Estimates, from a fitted model

For each compound: ML-estimated band-gap energy [eV]; ML-estimated atomic volume [Å³]; ML-estimated bulk modulus [GPa]; ML-estimated Debye characteristic temperature [K]
Ba0.5Sr1.5Cu2BrS5, 1.90, 23, 46.7, 258
Zn0.75Cd0.25As4 (space group P21/c), 0.83, 23, 48.9, 262
Y4P2O11, 6.84, 12.3, 137, 504
Sm0.5La1.5FeCoO6, 1.34, 11.9, 156, 437
K6HgSe4, 2.12, 33, 20.6, 168
Tl2Al2SeS3, 2.54, 25, 31.7, 185
Cs2Ba3(As2O7)2, 4.72, 18.6, 37.4, 257
Rb0.05Na0.95LuSe2, 3.19, 25, 43.4, 238
Zn6P7, 1.34, 17.7, 80, 385
LaNbS3.7O0.3 (space group I41/a), 1.79, 23, 66, 270
BaNb2V2O11, 2.09, 15.0, 63, 378
ZnFe1.89Al0.11O4, 2.00, 10.6, 175, 550
Mn0.4Cu0.6Cl2, 2.42, 22, 19.1, 192
Na2Sr0.9Ba0.1SnS4, 3.11, 25, 30.3, 251
P0.12Pt2.88S4Br, 1.22, 21, 44.3, 193
H1.9F0.1, 12.81, 11.7, 1.65, 166
CsGaSn2S6, 2.83, 27, 24.4, 210
MnO2(SeN)2, 2.55, 16.8, 27.6, 229
Si0.95Te0.05 (space group Fd-3m, cubic), 1.00, 21, 86, 516
HfSiTe4, 0.79, 30, 28.4, 176
auric iodide, 1.00, 38, 13.0, 104
Hg3TeS2 (space group P6_3mc, hexagonal), 0.55, 28, 55, 146
Cs0.98Na0.02F (space group Fm-3m, cubic), 9.77, 27, 24.2, 170
K0.8Li0.2Ge2N3, 3.42, 13.2, 126, 537
Fe1.5Sb0.5O4, 1.76, 10.5, 203, 586
Ni2Se3O8, 4.09, 12.8, 57, 372
Na0.2K0.8Ag2PS4, 2.91, 22, 42.0, 223
Li2Zn0.95Cd0.05SiSe4, 3.03, 23, 44.5, 260
Sb5I0.85Br0.15O7, 2.64, 19.1, 31.9, 221
europium(II) molybdate, 2.37, 13.9, 89, 349
K0.8Tl0.2AsSe2, 1.74, 29, 17.3, 159
Cs2Ge3Bi2O10, 3.51, 17.9, 42.0, 260